crystal  space group  system  functional  work function φ [eV]
Th₂V  I4/mcm, No. 140  (112) surface plane  ML-r²SCAN  3.19
TbGa6MoO7  Cm  (001) surface  ML-r²SCAN  4.51
Ti4PtNi  I422  (110) surface  ML-r²SCAN  3.59
SrCoSi  Pnma, No. 62  (100) surface plane  ML-r²SCAN  2.34
Fe5Si4  P41212  (201) surface  ML-r²SCAN  4.70
Sr₃Al₈  I4/mmm, No. 139  (100) surface plane  ML-r²SCAN  3.51
SiZr₂Nb₃  Cmmm, No. 65  (100) surface plane  ML-PBEsol  4.29
ordered Sr₀.₅Ca₀.₅Ni₂Ge  P6̄m2, No. 187  (101̄1) surface plane  ML-r²SCAN  3.58
MgRh₂In₂  P4/mbm, No. 127  (100) surface plane  ML-r²SCAN  3.94
FeW₄  Cmmm, No. 65  (100) surface plane  ML-r²SCAN  4.74
Be₅Si₃  I4/mcm, No. 140  (321) surface plane  ML-PBEsol  4.44
ZnGa4Pd2Au  R-3  (0001) surface  ML-r²SCAN  4.39